Q: What does ML-r2SCAN with HSE06 band edges give for Hf-site Sc in Hf3GeO8 (space group I-42m) (in the growth regime where the defect forms most readily) (remark: further charges may be stable)?
A: The formation energy with Fermi level at valence band top (charge -1) is 2.78 eV.

Q: What does ML-r2SCAN with HSE06 band edges give for Li on Hg's site in NaCuHgGeS4 (space group I-4) (in the growth that favours it most) (remark: further charges may be stable)?
A: The formation energy with Fermi level at valence band top (charge -1) is 1.09 eV.

Q: What does ML-r2SCAN with HSE06 band edges give for an O-site vacancy in CdB4O7 (space group Pmn2_1) (in the growth regime where the defect forms most readily) (remark: further charges may be stable)?
A: The formation energy with Fermi level at valence band top (charge -1) is 7.80 eV.

Task: estimate the ML-r2SCAN with HSE06 band edges result for O-site S in HfZrO4 (space group P2_1) (in the growth regime where the defect forms most readily) (remark: further charges may be stable).
Answer: formation energy with Fermi level at valence band top (charge -1) 7.56 eV

Q: What does ML-r2SCAN with HSE06 band edges give for Ga-site Zn in GaN (space group P6_3mc) (in the growth regime where the defect forms most readily) (remark: further charges may be stable)?
A: The formation energy with Fermi level at valence band top (charge -1) is 2.99 eV.

Q: What does ML-r2SCAN+rVV10 with HSE06 band edges give for interstitial H in CuMg2AlSe4 (space group I-42m) (in the growth that favours it most) (remark: further charges may be stable)?
A: The formation energy with Fermi level at valence band top (charge -1) is 3.29 eV.

Task: estimate the ML-r2SCAN+rVV10 with HSE06 band edges result for Fe on Er's site in CsErCdTe3 (space group Cmcm) (in the growth that favours it most) (remark: further charges may be stable).
Answer: formation energy with Fermi level at valence band top (charge -1) 1.81 eV

Q: What does ML-r2SCAN+rVV10 with HSE06 band edges give for a H interstitial defect in Sc3GaTe6 (space group Cmc2_1) (in the growth regime where the defect forms most readily) (remark: further charges may be stable)?
A: The formation energy with Fermi level at valence band top (charge -1) is 2.13 eV.